Surrogate-model predictions

## monoclinic HfO2, substitutional K on the Hf site directly beside Sc occupying one Hf site
ML-estimated HSE06 results
complex binding energy with E_F at the host's own trapped hole's level: 0.26 eV

## wurtzite AlN, single Mn interstitial adjacent to one S atom in place of a host N atom
surrogate HSE06 results
pair binding energy (S_N(+1) + Mn_i(0) → S_N–Mn_i(+1)): 0.1 eV

## cubic BN, Cd_B substitution beside substitutional Ba on the B sublattice
ML-estimated HSE06 results
complex binding energy with E_F at the valence band's top: 1.11 eV

## litharge-type SnO, La_Sn-Zn_Sn complex
ML-estimated HSE06 results
binding energy evaluated at the valence band's top: 0.28 eV